Machine-learning estimates, not calculations

zinc-blende GaAs, copper substituting for gallium beside substitutional silver on the gallium sublattice
functional: ML-estimated HSE06
complex binding energy with E_F at the conduction band's bottom: -1.1 eV

zinc-blende ZnTe, C_Te-V_Te pair [-2]
functional: ML-HSE06
diffusion barrier: 2.2 eV

quartz-type GeO2, Co interstitial in charge state +3
functional: surrogate r2SCAN
migration enthalpy: 0.62 eV

Si2N2O (Cmc21), S_N-V_N pair [0], orthorhombic
functional: ML-estimated HSE06
migration energy: 4.96 eV

wurtzite AlN, B replacing an Al atom paired with P substituting for Al
functional: ML-predicted HSE06
binding energy (positive if they attract) (between neutral defects): 0.72 eV

crystalline InGaZnO4, with Ga and Zn ordered in rows, Mg on Zn's site next to P on O's site
functional: estimated HSE06
binding energy for Mg_Zn(0) + P_O(+1) → Mg_Zn–P_O(+1): -0.13 eV

bixbyite Sc2O3, Hf interstitial with charge +4
functional: estimated r2SCAN
hopping barrier for long-range diffusion: 2.17 eV

monoclinic ZrO2, vacancy of O next to interstitial N
functional: ML-HSE06
association energy for v_O(+2) + N_i(-1) → v_O–N_i(+1): 2.09 eV

SiC (P63mc), Re on the C site paired with a C vacancy carrying total charge -2, 4H
functional: ML-estimated r2SCAN
migration energy: 3.87 eV

wurtzite BeO, diffusing Ti interstitials carrying total charge +4
functional: ML-predicted HSE06
activation energy for migration: 2.29 eV

Al2O3, vacancy-mediated As_O (V_O partner) in the +1 charge state, θ-phase
functional: surrogate r2SCAN
hopping barrier for long-range diffusion: 3.01 eV

low quartz (SiO2), first-neighbour pair formed by the C interstitial and a vacant Si site
functional: ML-estimated HSE06
pair binding energy at total charge -2: 5.58 eV

zinc-blende AlAs, C on Al's site next to F on As's site
functional: ML-predicted HSE06
remark: shallow levels aren't counted
ε(+3/+2) above the valence band maximum: 0.33 eV

zinc-blende GaP, N_P–V_P pair [+1]
functional: estimated r2SCAN
migration barrier: 2.78 eV

cubic BN, complex of substitutional arsenic on the nitrogen sublattice and carbon at a boron site
functional: ML-predicted HSE06
binding energy, neutral complex from neutral partners: 1.31 eV

fcc Rh, P_Rh bound to a nearest-neighbour Rh vacancy
functional: surrogate r2SCAN
migration barrier: 1.23 eV